Machine-learning estimates, not calculations

surrogate HSE run on α-quartz silica (P3_221), vacancy–Al complex (V_Si–Al_Si) (remark: shallow levels aren't counted) finished: E(0/−) - E_VBM = 2.16 eV
ML-predicted HSE run on alpha-gallium nitride, Co–Cu complex (Co_i–Cu_Ga) (remark: shallow levels aren't counted) finished: E(2+/+) - E_VBM = 0.17 eV
surrogate HSE run on monoclinic hafnium oxide, N–In complex (N_i–In_Hf) (remark: shallow levels aren't counted) finished: E(3+/2+) - E_VBM = 0.12 eV
ML-estimated HSE run on 3C-silicon carbide (F-43m), vanadium interstitial defect paired with a Fe interstitial defect (remark: shallow levels aren't counted) finished: E(+/0) - E_VBM = 1.91 eV
ML-predicted HSE run on 2H-aluminum nitride, Te–Li complex (Te_N–Li_Al) (remark: shallow levels aren't counted) finished: E(2+/+) - E_VBM = 1.24 eV